Machine-learning estimates, not calculations

Q: What does ML-estimated r2SCAN+rVV10 give for a film of TaN (10-10) (P-62m) on hexagonal YCu5 (10-10)?
A: The interface separation energy is 4.08 J/m².

Task: estimate the ML-estimated r2SCAN+rVV10 result for a film of fcc Cu (111) on trigonal BaMg2P2 (10-11) (remark: this method failed a lab check: work of separation).
Answer: interface separation energy 1.25 J/m²

Task: estimate the ML-estimated r2SCAN+rVV10 result for a film of trigonal Sc2C (0001) on trigonal Co2AlSi2 (0001).
Answer: interface separation energy 3.43 J/m²

Task: estimate the ML-estimated r2SCAN+rVV10 result for a film of tetragonal Cu2HgSiTe4 (001) on rhombohedral NaRhO2 (10-14).
Answer: interface separation energy 0.86 J/m²

Q: What does ML-estimated r2SCAN+rVV10 give for a film of tetragonal VNi3 (101) on tetragonal Y2BiO2 (103)?
A: The interface separation energy is 2.49 J/m².

Task: estimate the ML-estimated r2SCAN+rVV10 result for Pmc21 AlGaN2(010) [wurtzite (10-10)] on R-3m RbLuS2(10-11).
Answer: interface separation energy 0.51 J/m²

Q: What does ML-estimated r2SCAN+rVV10 give for a film of cubic BaNbO3 (100) on hexagonal Si3N4 (10-10) (remark: this method failed a lab check: work of separation)?
A: The interface separation energy is 2.31 J/m².

Task: estimate the ML-estimated r2SCAN+rVV10 result for a film of hexagonal Dy (0001) on rhombohedral KLaTe2 (0001) (remark: this method failed a lab check: work of separation).
Answer: interface separation energy 0.62 J/m²

Q: What does ML-estimated r2SCAN+rVV10 give for I4/mmm TiAl3(101) on Fd-3m TiW(100) [bcc (100)]?
A: The interface separation energy is 3.72 J/m².

Q: What does ML-estimated r2SCAN+rVV10 give for Zn (0001)/β-silicon nitride-structured Si3N4 (10−10) (remark: this method failed its lab check)?
A: The work of interfacial separation per unit area is 0.97 J/m².

Task: estimate the ML-estimated r2SCAN+rVV10 result for a film of fcc Pb (100) on monoclinic Ga2S3 (010) (remark: this method failed a lab check: work of separation).
Answer: interface separation energy 0.56 J/m²

Q: What does ML-estimated r2SCAN+rVV10 give for Mo (110)/Y-terminated YB2 (11−21) (remark: this method has passed no lab check, and failed one on pairs that react)?
A: The work of interfacial separation per unit area is 2.4 J/m².

Task: estimate the ML-estimated r2SCAN+rVV10 result for a film of fluorite-type NiSi2 (110) on chalcopyrite CaGeN2 (110) (remark: this method failed a lab check: work of separation).
Answer: interface separation energy 1.62 J/m²

Q: What does ML-estimated r2SCAN+rVV10 give for P-6m2 ZrTe(11-20) on Fm-3m Cu(111)?
A: The interface separation energy is 2.03 J/m².

Task: estimate the ML-estimated r2SCAN+rVV10 result for a film of NaTl-type LiGa (111) on rhombohedral Fe2O3 (0001) (remark: this method failed a lab check: work of separation).
Answer: interface separation energy 2.4 J/m²

Q: What does ML-estimated r2SCAN+rVV10 give for a film of hexagonal Ta4AlC3 (0001) on tetragonal NbPd3 (101)?
A: The interface separation energy is 4.46 J/m².